Estimated by a model fitted to DFT

With estimated r2SCAN+rVV10, we obtain for Pm-3m RuAl(110) on P-62m CaAgAs(10-10) (remark: this method failed a lab check: work of separation) a work of separation of 2.43 J/m².
With estimated r2SCAN+rVV10, we obtain for the CdO (100)/KBr (100) interface a work of separation of 0.35 J/m².
Calculations on the YRh2 (110)/AgInSe2 (110) interface with estimated r2SCAN+rVV10 (remark: this method failed a lab check: work of separation) yield a work of separation of 2.15 J/m².
With estimated r2SCAN+rVV10, we obtain for the Nb2AlC (0001)/YPt2 (110) interface a work of separation of 4.5 J/m².
With estimated r2SCAN+rVV10, we obtain for the Ni3P (100)/SrTl (100) interface a work of separation of 2.28 J/m².
Calculations on Fm-3m KI(100) on R-3m RbLuO2(0001) with estimated r2SCAN+rVV10 yield a work of separation of 0.19 J/m².
Calculations on Cd (0001) on top of SiC (10−10) (4H structure) with estimated r2SCAN+rVV10 (remark: this method failed its lab check) yield a work of separation of 1.75 J/m².
With estimated r2SCAN+rVV10, we obtain for the LiPd (0001)/SiO2 (101) [P4_12_12] interface (remark: this method failed a lab check: work of separation) a work of separation of 2.98 J/m².
With estimated r2SCAN+rVV10, we obtain for R-3m RbHoO2(10-14) on P42/nmc HfO2(100) a work of separation of 1.7 J/m².
With estimated r2SCAN+rVV10, we obtain for the rhombohedral LaAlO3 (01-12)/Rh2O3 (100) interface a work of separation of 2.03 J/m².
With estimated r2SCAN+rVV10, we obtain for the NaAlF4 (010)/TiO2 (110) [P4_2/mnm] interface a work of separation of 0.32 J/m².
Calculations on the HoHg (111)/tetragonal GeO2 (101) interface with estimated r2SCAN+rVV10 (remark: this method failed a lab check: work of separation) yield a work of separation of 3.76 J/m².
With estimated r2SCAN+rVV10, we obtain for P6/mmm NbAu2(10-11) on Pm-3n W(110) a work of separation of 4.4 J/m².
With estimated r2SCAN+rVV10, we obtain for the InGaP2 (001) [zincblende (100)]/FeP2 (101) interface a work of separation of 1.95 J/m².
With estimated r2SCAN+rVV10, we obtain for Pbam Ru5Si3(010) on Cmcm Y3Ge4(001) a work of separation of 3.22 J/m².
Calculations on the Ru2Si (100)/HoS (100) interface with estimated r2SCAN+rVV10 yield a work of separation of 2.83 J/m².
With estimated r2SCAN+rVV10, we obtain for the Ga4GeO8 (20-1)/cubic ZnS (100) interface a work of separation of 0.52 J/m².
With estimated r2SCAN+rVV10, we obtain for the YRh2 (110)/BaZrO3 (110) interface (remark: this method failed a lab check: work of separation) a work of separation of 1.92 J/m².
With estimated r2SCAN+rVV10, we obtain for the Ni (111)/ZrGe2 (010) interface a work of separation of 3.73 J/m².
With estimated r2SCAN+rVV10, we obtain for the TaN (10-10) [P-6m2]/BaGeO3 (001) interface (remark: this method failed a lab check: work of separation) a work of separation of 0.88 J/m².
With estimated r2SCAN+rVV10, we obtain for the LaGa2 (10-11)/Cu2SnTe3 (010) interface a work of separation of 1.35 J/m².
With estimated r2SCAN+rVV10, we obtain for the rhombohedral LaAlO3 (11-20)/Bi2Sn2O7 (110) interface a work of separation of 1.06 J/m².
Calculations on the MgPd (110)/Hf2S (0001) interface with estimated r2SCAN+rVV10 yield a work of separation of 3.15 J/m².
With estimated r2SCAN+rVV10, we obtain for Pnma CoB(110) on Pm-3m ScAl3(111) a work of separation of 3.62 J/m².
With estimated r2SCAN+rVV10, we obtain for Os (0001) on top of AlF3 (10−10) (rhombohedral trifluoride type) (remark: this method failed a lab check: a work of adhesion's change between two substrates) a work of separation of 0.34 J/m².
With estimated r2SCAN+rVV10, we obtain for Ca (111) on top of LiGaO2 (100) (β-NaFeO2 type) (remark: this method failed a lab check: a work of adhesion's change between two substrates) a work of separation of 2.34 J/m².
Calculations on the V3Sn (100)/Zr3Te (100) interface with estimated r2SCAN+rVV10 yield a work of separation of 3.31 J/m².
Calculations on the TiSi2 (001) [Cmcm]/Ta2O5 (111) interface with estimated r2SCAN+rVV10 (remark: this method failed a lab check: work of separation) yield a work of separation of 1.21 J/m².
Calculations on TiN (001) on top of PtSi (210) (MnP type) with estimated r2SCAN+rVV10 (remark: this method has passed no lab check, and failed one on pairs that react) yield a work of separation of 1.62 J/m².
Calculations on the Mo2N (100)/Na2PtO2 (001) interface with estimated r2SCAN+rVV10 (remark: this method failed a lab check: work of separation) yield a work of separation of 0.78 J/m².
With estimated r2SCAN+rVV10, we obtain for the Y2O3 (110)/NiF2 (100) interface a work of separation of 0.9 J/m².
Calculations on the Ru (10-10)/Bi (01-15) interface with estimated r2SCAN+rVV10 yield a work of separation of 2.6 J/m².